# A fitted model's guesses for known or invented materials

## Ag₂Ca₂Rh [P4/mbm]
ML-r²SCAN results
abs. cross section per particle volume (small sphere in water, 400–700 nm): 24.9 μm²/μm³

## B2Ru2Al3 [C2/m]
ML-r²SCAN results
abs. cross section per particle volume (small sphere in water, 400–700 nm): 11.9 μm²/μm³

## La₂P₂Pt₅ [P4/mmm]
ML-r²SCAN results
abs. cross section per particle volume (small sphere in water, 400–700 nm): 15.3 μm²/μm³

## Au₃NbZr₄ [P4/mmm]
ML-r²SCAN results
abs. cross section per particle volume (small sphere in water, 400–700 nm): 19.2 μm²/μm³

## Cu₂GaS₄Zn [I4̄2m]
ML-r²SCAN results
abs. cross section per particle volume (small sphere in water, 400–700 nm): 2.35 μm²/μm³

## Au₈Hf₇In₈Ni₈Sc [P1̄]
ML-r²SCAN results
abs. cross section per particle volume (small sphere in water, 400–700 nm): 13.0 μm²/μm³

## BiSr₂ [Pnma]
ML-r²SCAN results
abs. cross section per particle volume (small sphere in water, 400–700 nm): 10.7 μm²/μm³

## Ga₉Ni₂Sr [P6/mmm]
ML-r²SCAN results
abs. cross section per particle volume (small sphere in water, 400–700 nm): 10.3 μm²/μm³

## GeIn₂Po [I4̄2d]
ML-r²SCAN+rVV10 results
abs. cross section per particle volume (small sphere in water, 400–700 nm): 10.3 μm²/μm³

## GePtTe₂ [P2₁/m]
ML-r²SCAN results
abs. cross section per particle volume (small sphere in water, 400–700 nm): 13.0 μm²/μm³

## Au₂BaGePd [I4mm]
ML-r²SCAN results
abs. cross section per particle volume (small sphere in water, 400–700 nm): 21.2 μm²/μm³

## Cu₄MgSn₃ [I4/mmm]
ML-r²SCAN results
abs. cross section per particle volume (small sphere in water, 400–700 nm): 11.8 μm²/μm³

## Cu₄OSTe₂ [I4̄2m]
ML-r²SCAN results
abs. cross section per particle volume (small sphere in water, 400–700 nm): 44.9 μm²/μm³

## FeSi₃Tb [I4mm]
ML-r²SCAN results
abs. cross section per particle volume (small sphere in water, 400–700 nm): 11.3 μm²/μm³

## Ag₇CuIrMg₇ [R3̄m]
ML-r²SCAN results
abs. cross section per particle volume (small sphere in water, 400–700 nm): 19.4 μm²/μm³

## Ge₃La₂V₂ [Ima2]
ML-r²SCAN results
abs. cross section per particle volume (small sphere in water, 400–700 nm): 12.8 μm²/μm³

## Ag₈Co₂Fe₃Ga [P4/mmm]
ML-r²SCAN results
abs. cross section per particle volume (small sphere in water, 400–700 nm): 20.6 μm²/μm³

## LaMg₂Si₂ [P4/mmm]
ML-r²SCAN results
abs. cross section per particle volume (small sphere in water, 400–700 nm): 13.8 μm²/μm³

## SiW2Ge6 [C222]
ML-r²SCAN results
abs. cross section per particle volume (small sphere in water, 400–700 nm): 6.25 μm²/μm³

## CHfInTi [P3̄m1]
ML-r²SCAN results
abs. cross section per particle volume (small sphere in water, 400–700 nm): 14.1 μm²/μm³

## Cu₄PtSc [F4̄3m]
ML-r²SCAN results
abs. cross section per particle volume (small sphere in water, 400–700 nm): 15.2 μm²/μm³

## Bi₆Co₂Cs₂Sb₃Ti₆ [Cm]
ML-r²SCAN results
abs. cross section per particle volume (small sphere in water, 400–700 nm): 11.9 μm²/μm³

## BiS₂Zr [C2/c]
ML-r²SCAN results
abs. cross section per particle volume (small sphere in water, 400–700 nm): 22.1 μm²/μm³

## Hf2Ni3Au [P4mm]
ML-r²SCAN results
abs. cross section per particle volume (small sphere in water, 400–700 nm): 8.66 μm²/μm³

## HfLaS₅Th₂Ti₂ [C2/m]
ML-r²SCAN results
abs. cross section per particle volume (small sphere in water, 400–700 nm): 24.5 μm²/μm³

## AlHf₂NZr [Cmcm]
ML-r²SCAN results
abs. cross section per particle volume (small sphere in water, 400–700 nm): 14.9 μm²/μm³

## Pd7AlB2 [I4/mmm]
ML-r²SCAN results
abs. cross section per particle volume (small sphere in water, 400–700 nm): 16.5 μm²/μm³

## MgSnZn [F4̄3m]
ML-r²SCAN results
abs. cross section per particle volume (small sphere in water, 400–700 nm): 6.15 μm²/μm³

## C₃N₉Se₈Ti₅V₁₅ [P1]
ML-r²SCAN results
abs. cross section per particle volume (small sphere in water, 400–700 nm): 15.1 μm²/μm³

## Al₅HfLa₅ [P6̄m2]
ML-r²SCAN results
abs. cross section per particle volume (small sphere in water, 400–700 nm): 14.0 μm²/μm³

## YCaRu4 [F-43m]
ML-r²SCAN results
abs. cross section per particle volume (small sphere in water, 400–700 nm): 13.1 μm²/μm³

## BaRh₂ScSi₂ [P4mm]
ML-r²SCAN results
abs. cross section per particle volume (small sphere in water, 400–700 nm): 18.4 μm²/μm³